Rough figures, taken from calculations and perturbed at random

formula; symmetry; case; functional; remark; result
4H-SiC; P63mc; N_C-P_Si complex; approximate HSE06; -; stabilization energy of the pair in N_C(+1) + P_Si(+1) + 2 e⁻ → N_C–P_Si(0) 0.97 eV
Hf0.5Zr0.5O2 in hafnia's polar orthorhombic form, with Hf and Zr in alternate (001) planes; -; complex of La on the Hf site and a Ti atom occupying a Hf site; approximate HSE06; "the host may rearrange around La_Hf–Ti_Hf(+2); the host may rearrange around La_Hf(+1)"; energy gain upon La_Hf(+1) + Ti_Hf(+1) → La_Hf–Ti_Hf(+2) 0.46 eV
α-Al2O3; R-3c; nearest-neighbor pair of interstitial H and Ti in place of one Al atom; approximate HSE06; -; binding energy for Ti_Al(0) + H_i(+1) → Ti_Al–H_i(+1) 0.31 eV
monoclinic HfO2; -; complex of N on the O site and Y on the Hf site; approximate HSE06; -; complex binding energy, N_O(+4) + Y_Hf(-1) → N_O–Y_Hf(+3) 1.48 eV